Estimates, from a fitted model

The ML-estimated longitudinal sound velocity v_L shown by AgNdBr4 is 2.77 mm/μs.